Provenance: each value below was estimated by a machine-learned model emulating the named method, and none was calculated or measured. Some random noise has been added.

At the ML-HSE06 level, the binding energy of the complex for neutral defects (energy released on pairing) for nitrogen substituting for oxygen complexed with strontium substituting for zirconium in monoclinic ordered Hf0.5Zr0.5O2 (Pc, modeled as an ordered alloy) is 0.35 eV.
For a nearest-neighbor Ca(Hf)–Cu(i) pair in monoclinic HfO2, the pair binding energy for neutral pair from neutral constituents (energy cost of separating the pair) expected from ML-HSE06 is about 5.08 eV.
Result for Sr incorporated on the Ge sublattice complexed with Se incorporated on the O sublattice (SrGe–SeO) in quartz-type GeO2, ML-HSE06 level, pairing energy (neutral pair from neutral constituents, energy cost of separating the pair): 2.86 eV.
The entry for the tin-bromine pair (Sn(Al)–Br(O)) in alpha-aluminum(III) oxide records the ML-HSE06 binding energy Eb (neutral pair from neutral constituents, positive if bound) as 0.01 eV.
Turning to Au on Ga's site next to Pt on Ga's site in zinc-blende GaSb (F-43m), the ML-HSE06 complex binding energy (neutral defects, positive if bound) amounts to 0.15 eV.
Evaluating the pairing energy (neutral pair from neutral constituents, energy released on pairing) for a vacancy of O next to Te on O's site in bixbyite In2O3 (Ia-3) with ML-HSE06 gives 0.6 eV.
For the binding energy (positive if they attract) (between neutral defects) of the Ca-H pair (Ca<sub>Mo</sub>–H<sub>i</sub>) in 2H-MoS<sub>2</sub> (P6<sub>3</sub>/mmc), ML-HSE06 yields about 1.5 eV.
At the ML-HSE06 level, the pairing energy (neutral defects, positive = bound) for the vacancy–Na complex (VO–NaTi) in anatase TiO₂ (I4₁/amd, tetragonal) is about 5.4 eV.
For an As–H defect pair (As<sub>Cu</sub>–H<sub>i</sub>) in cuprite (Cu<sub>2</sub>O), ML-HSE06 gives the complex binding energy (positive = bound) for neutral pair from neutral constituents as 1.89 eV.
Based on ML-HSE06, the binding energy (positive if they attract) (between neutral defects) for interstitial Al next to interstitial Co in theta-Al2O3 (C2/m) is estimated at about 1.7 eV.
The ML-HSE06 prediction for the pairing energy (neutral pair from neutral constituents, positive = bound) of interstitial B next to interstitial Pt in alpha-SnO (P4/nmm) is 1.51 eV.
The binding energy (positive if they attract) (between neutral defects) for the H-Sc pair (H$_\text{As}$–Sc$_\text{i}$) in cubic boron arsenide, according to ML-HSE06, is 3.41 eV.
What does ML-HSE06 give for the complex binding energy for neutral defects (energy released on pairing) of a selenium–boron defect pair (Se_O–B_i) in cubic diindium trioxide? -0.3 eV.
If you need the binding energy (positive if they attract) (between neutral defects) for a pair made of nitrogen in an interstitial position and niobium in an interstitial position in cubic CaF2 (Fm-3m), ML-HSE06 gives 8.3 eV.
If ML-HSE06 is used for a lithium–manganese defect pair (Li_Si–Mnᵢ) in 4H-SiC (P6₃mc, no. 186), the resulting binding energy of the complex for neutral defects (positive if bound) is 5.06 eV.
With exchange and correlation described by ML-HSE06, the binding energy (positive if they attract) (between neutral defects) for arsenic at the oxygen position neighboring zinc at the titanium position in anatase (titanium dioxide) is 2.18 eV.
For an added Ag atom on top of the layer next to Br at a site normally held by S in ML MoS2, the binding energy (drop in energy from two distant neutral defects to one neutral pair) at the ML-HSE06 level of theory is 0.8 eV.
In the ML-HSE06 description of Te at the P position paired with the Ni interstitial (Te_P–Ni_i) in ZB indium phosphide, the pairing energy (energy cost of separating the pair) for neutral pair from neutral constituents is about 0.1 eV.
